- AgAlP2S6 (Fdd2), arsenic substitutional on sulfur (As_S): ML-hybrid DFT (HSE06) (remark: further charges may be stable) transition level above valence band (+1/0) 0.55 eV
- O6Sc3Sm (P2_1/m), missing oxygen atom (V_O): ML-DD-RSH-CAM (remark: further charges may be stable; 4f levels left out) transition level above valence band (+1/0) 4.88 eV